ML-r2SCAN+rVV10 gives magnesium silicide (111) [Fm-3m] grown on indium phosphide (111)B [F-43m], lattice match 3 (remark: this method failed a lab check) a W_sep of 1.30 J/m2.
ML-r2SCAN+rVV10 gives lithium sulfide (110) [Fm-3m] grown on iron(110) [Im-3m] (remark: this method failed a lab check) a W_sep of 1.69 J/m2.